Estimates, from a fitted model

For each compound: ML-estimated total thermal conductivity [W/mK]; ML-estimated Debye characteristic temperature [K]
Li6MgBiBr11 = 0.456 181
Zr5SiAs3 = 6.4 374
ScMn6Sn1.2Si4.8 = 4.73 551
NaTiF5 = 2.17 340
Yb2Ho2Er2Si6O21 = 4.01 482
BiNdSe3 [No. 62] = 0.64 200
MgCoSnO4 [No. 62] = 5.1 522
Li8CeSe6 = 2.11 302
NaY5PbO9 [No. 14] = 1.66 410
MnAsSe3 = 3.41 195
Rb9Tl2Bi3Br20 = 0.271 121
Nb5PB2 = 33.0 550
RbCr4AgO7 = 2.80 432
TlAg9S5 = 0.219 150
Co7C3 [No. 61] = 8.1 479
TlAg9Se5 = 0.194 145
Sc8S3 = 5.5 406
RbSm(WO4)2 = 2.46 307
K3TbF6 = 2.00 290
Zn0.6Hg0.4Te = 1.14 177
Co2Ge3Te9Rh3 = 1.44 205
MnAg3Sb3Se11 = 0.54 169
CsTbSe2 [No. 166] = 1.63 204
Tb1.99Ni0.01O3 = 6.3 385